Machine-learning estimates, not calculations

{"formula": "beta-trisilicon tetranitride", "case": "vacancy–Se defect pair (Va(Si)–Se(N))", "xc": "estimated HSE06 hybrid DFT", "Eb ((Se(N)-Va(Si))^2- from Se(N)^+ + Va(Si)^3-, isolated defects minus complex) [eV]": 4.32}
{"formula": "alpha-aluminium oxide", "case": "Ta–N defect pair (Ta(Al)–N(O))", "xc": "estimated HSE06 hybrid DFT", "Eb ((N(O)-Ta(Al))^2- from N(O)^- + Ta(Al)^-, isolated defects minus complex) [eV]": -0.11}
{"formula": "cubic diamond (carbon)", "case": "Pd–P defect pair (Pd(C)–P(C))", "xc": "surrogate HSE06 hybrid DFT", "Eb ((P(C)-Pd(C))^- from P(C)^+ + Pd(C)^2-, isolated defects minus complex) [eV]": 2.9}
{"formula": "zinc-blende indium(III) phosphide", "sg": "No. 216", "case": "Ba–Al defect pair (Ba(In)–Al(In))", "xc": "ML-predicted HSE06 hybrid DFT", "Eb ((Al(In)-Ba(In))^- from Al(In)^0 + Ba(In)^-, isolated defects minus complex) [eV]": 0.21}
{"formula": "rock-salt magnesia", "case": "Sn–B defect pair (Sn(Mg)–B(Mg))", "xc": "ML-predicted HSE06 hybrid DFT", "remark": "shallow levels aren't counted", "(-/2-) defect level above the top of the valence band [eV]": 6.29}
{"formula": "HfO2", "sg": "Pca21", "case": "P migration by the vacancy mechanism, polar orthorhombic, on O's site, paired with a vacancy of O, charge -1", "xc": "surrogate HSE06 hybrid DFT", "migration barrier [eV]": 2.96}
{"formula": "c-elemental silicon", "case": "K–Zn defect pair (K(i)–Zn(Si))", "xc": "ML-predicted HSE06 hybrid DFT", "Eb (Fermi level at the conduction band minimum, isolated defects minus complex) [eV]": 1.08}
{"formula": "CuAu-I ordered InGaAs2", "sg": "P-4m2", "case": "Y on Ga's site next to a vacancy of In, an ordered alloy", "xc": "surrogate HSE06 hybrid DFT", "remark": "shallow levels aren't counted", "(-/2-) defect level above the top of the valence band [eV]": 0.51}
{"formula": "α-quartz silicon dioxide", "case": "O–Be defect pair (O(i)–Be(i))", "xc": "surrogate HSE06 hybrid DFT", "Eb ((Be(i)-O(i))^2- from Be(i)^0 + O(i)^2-, isolated defects minus complex) [eV]": 0.87}
{"formula": "2H-aluminium nitride", "case": "P–Mn defect pair (P(N)–Mn(Al))", "xc": "ML-estimated HSE06 hybrid DFT", "remark": "shallow levels aren't counted", "(+/0) defect level below the bottom of the conduction band [eV]": 4.05}
{"formula": "GeO2", "sg": "P42/mnm", "case": "S migration by the interstitial mechanism, rutile, charge 0", "xc": "surrogate r2SCAN meta-GGA", "migration barrier [eV]": 0.8}
{"formula": "gallia", "sg": "No. 12", "case": "diffusion of interstitial He, β-phase, net charge 0", "xc": "ML-r2SCAN meta-GGA", "migration barrier [eV]": 0.54}
{"formula": "cuprite (dicopper oxide)", "case": "Ca–C defect pair (Ca(Cu)–C(O))", "xc": "ML-HSE06 hybrid DFT", "Eb (neutral pair from neutral constituents, isolated defects minus complex) [eV]": 1.99}
{"formula": "c-boron nitride", "case": "Sn–C defect pair (Sn(B)–C(B))", "xc": "estimated HSE06 hybrid DFT", "Eb ((C(B)-Sn(B))^2- from C(B)^- + Sn(B)^-, isolated defects minus complex) [eV]": 1.54}
{"formula": "molybdenite (molybdenum(IV) sulfide)", "sg": "No. 194", "case": "N–Be defect pair (N(S)–Be(Mo))", "xc": "ML-predicted HSE06 hybrid DFT", "remark": "shallow levels aren't counted", "(-/2-) defect level above the top of the valence band [eV]": 0.86}
{"formula": "diamond-cubic Ge", "sg": "Fd-3m", "case": "P on Ge's site next to interstitial Li", "xc": "ML-HSE06 hybrid DFT", "Eb ((P(Ge)-Li(i))^2+ from P(Ge)^+ + Li(i)^+, isolated defects minus complex) [eV]": -0.38}